Machine-learning estimates, not calculations

Formula	System	Functional	Remark	Transition level above valence band (+8/+6) [eV]
monoclinic HfO2	P–H defect pair (P_O–H_i)	surrogate HSE06	shallow levels aren't counted	0.85